Rough figures, taken from calculations and perturbed at random.

In the case of diffusion of Zn-site Cu via Zn vacancies in zinc blende ZnSe (-3 charge state) (remark: The guest and the vacancy have formal charges of one sign, so they may repel, and be kept together only by the definition), the E$_{m}$ (3D) from approximate r²SCAN is 1.1 eV.
For a system consisting of diffusion of W-site Pd via W vacancies in bcc wolfram, the approximate r²SCAN E$_{m}$ (3D) is about 2.11 eV.
The approximate HSE06 data give the ΔE$_{m}$ for migration in the (0 0 1) plane for Cu$_\text{i}$ diffusion in rhombohedral lithium metatantalate (+1 charge state) as about 0.9 eV.
For diffusion of Rh-site Ga via Rh vacancies in fcc elemental rhodium, the E$_{m}$ (3D) at the approximate r²SCAN level of theory is 1.7 eV.
We report the approximate HSE06 ΔE$_{m}$ for migration in the (0 0 1) plane for diffusion of O-site F via O vacancies in wurtzite zinc monoxide (+1 charge state) as about 2.13 eV.
